Estimated by a model fitted to DFT

Calculations on a P4_2/mnm RuO2 (110)/R-3m HgIn (10-14) junction with estimated r²SCAN+rVV10 yield a work of separation of 1.62 J/m^2.
With estimated r²SCAN+rVV10, we obtain for an Im-3m K (111)/P6_3/mmc Tb (10-11) junction a work of separation of 0.52 J/m^2.
With estimated r²SCAN+rVV10, we obtain for a Pm-3m CuAu3 (110)/Fddd Sc2Se3 (001) junction (remark: this method failed a lab check: work of separation) a work of separation of 1.22 J/m^2.
With estimated r²SCAN+rVV10, we obtain for an Im-3m Fe (111)/P-31c Ti6O (10-10) junction a work of separation of 5.08 J/m^2.